Estimates, from a fitted model

For each compound: ML-estimated thermal conductivity [W/(m K)]; ML-estimated bulk modulus K [GPa]; ML-estimated formation energy [eV/atom]; ML-estimated highest zone-centre phonon frequency [cm⁻¹]
La$_{0.9}$Y$_{0.1}$Cu$_{1.25}$As$_{2}$, 7.7, 90, -0.85, 220
BaSe$_{4}$W, 1.10, 26, -0.99, 310
PdSbTb, 2.16, 100, -1.22, 170
In$_{0.22}$Ga$_{0.78}$As, 10.4, 69, -0.38, 260
BeAl$_{1.96}$Cr$_{0.04}$O$_{4}$, 25.2, 240, -3.40, 900
B$_{5}$CuLaO$_{10}$, 4.53, 120, -2.71, 1500
Fe$_{3}$S$_{6}$Tb, 2.99, 62, -0.99, 400
La$_{3}$P$_{5}$Zn$_{3}$, 2.13, 71, -1.10, 320